Machine-learning estimates, not calculations

estimated r2SCAN+rVV10 predicts that Pm-3m Ba3SnO(111)/P-4m2 Si3Ge(110) [diamond structure (100)] (remark: this method failed a lab check: work of separation) has a work of separation of 1.85 J/m².
estimated r2SCAN+rVV10 gives P63/mmc Co(10-11)/F-43m CdSe(110) (remark: this method failed a lab check: work of separation) a work of separation of 1.53 J/m².
estimated r2SCAN+rVV10 gives Fm-3m ScSb(100)/P63/mmc Mo2GaC(0001) a work of separation of 3 J/m².
estimated r2SCAN+rVV10 gives Fddd SrN6(001)/P3121 Te(10-10) a work of separation of 0.22 J/m².
estimated r2SCAN+rVV10 gives P4/nmm ZrS(001) on Fm-3m Co2MnSn(111) a work of separation of 2.19 J/m².
estimated r2SCAN+rVV10 gives I41/amd Sn(100)/R-3m PtCoO2(0001) a work of separation of 4.21 J/m².
estimated r2SCAN+rVV10 predicts that Pm-3m LaPd3(110)/Ama2 Sr2SnS4(010) (remark: this method failed a lab check: work of separation) has a work of separation of 1.34 J/m².
estimated r2SCAN+rVV10 predicts that Fm-3m Al(100)/R-3 MgPSe3(0001) (remark: this method failed a lab check: work of separation) has a work of separation of 0.3 J/m².
estimated r2SCAN+rVV10 gives P4/mmm TiAl(001) on Fm-3m Pt(100) a work of separation of 7.51 J/m².
estimated r2SCAN+rVV10 gives I-42d CuPN2(101)/Fm-3m NaCl(100) a work of separation of 0.69 J/m².
estimated r2SCAN+rVV10 predicts that R-3m PtTe(0001)/I-42d CuGaSe2(101) (remark: this method failed a lab check: work of separation) has a work of separation of 0.42 J/m².
estimated r2SCAN+rVV10 predicts that Cmcm ZrSi2(001) on F-43m ZnS(100) (remark: this method failed a lab check: work of separation) has a work of separation of 1.17 J/m².